crystal  space group  theory  cohesive energy Ec [eV per atom]
Na3HfSb2S6  C2/m  ML-DFT-r2SCAN  3.82